Estimated by a model fitted to DFT

baddeleyite-type HfO2, complex of a C atom occupying a Hf site and substitutional Na on the Hf sublattice by surrogate HSE06 => stabilization energy of the pair in C_Hf(+1) + Na_Hf(+1) → C_Hf–Na_Hf(+2) 1.41 eV
4H-SiC (P63mc), F_i interstitial beside platinum substituting for silicon by ML-estimated HSE06 => fixed-charge binding energy (q = +1) 1.06 eV
wurtzite GaN, Mo on the Ga site paired with the N vacancy by ML-predicted HSE06 => binding energy (positive if they attract) (between neutral defects) 1.94 eV